Approximate values from a learned model for materials that may not exist:

| Formula | Space group | System | Theory | Remark | VBM depth below vacuum [eV] |
|---|---|---|---|---|---|
| O4SnTi | P-1, no. 2 | (1-11) facet, from the bulk band edges | ML-r2SCAN | - | 7.8 |
| Bi2CuK3Li4S7 | Cmc21, no. 36 | (100) facet, from the bulk band edges | ML-HSE06 | - | 4.8 |
| GaNd3NiS7 | P63, no. 173 | (10-10) facet, from the bulk band edges | ML-r2SCAN | 4f levels left out | 5.6 |
| InS3Si | I4/m, no. 87 | (001) facet, from the bulk band edges | ML-r2SCAN+rVV10 | - | 6.1 |